Rough figures, taken from calculations and perturbed at random

Q: What does approximate HSE06 give for Ti on Hf's site next to Y on Hf's site in monoclinic HfO2?
A: The binding energy with pair and constituents neutral is 0.41 eV.

Task: estimate the approximate HSE06 result for Sc on Hf's site in Hf0.5Zr0.5O2 in hafnia's polar orthorhombic form, with Hf and Zr in alternate (001) planes (remark: the host may rearrange around Sc_Hf(+1)).
Answer: transition level above valence band (+1/0) 1.15 eV